amorphous As25Hf13Se62
functional: ML-r²SCAN+rVV10
remark: a learned potential made the glass
modulus of elasticity in tension: 20.7 GPa